Task: estimate the ML-r2SCAN+rVV10 result for GeSbF5 (P1, triclinic).
Answer: formation enthalpy -2.36 eV per atom